Estimated by a model fitted to DFT

ML-estimated HSE06 predicts that a nickel–silicon defect pair (Ni_i–Si_Hf) in monoclinic HfO2 has a binding energy (positive if they attract) (Fermi level at mid-gap) of 1.27 eV.
ML-predicted r2SCAN gives interstitial silver (Ag_i) diffusion in corundum Al2O3 (q=0) a migration barrier of 1.45 eV.